{"compound": "Ga0.5625In0.4375As/Al0.3125In0.6875As heterojunction, pseudomorphic on GaSb(001)", "method": "ML-HSE06 + spin-orbit coupling", "estimated band gap of In0.6875Al0.3125As [eV]": 0.71}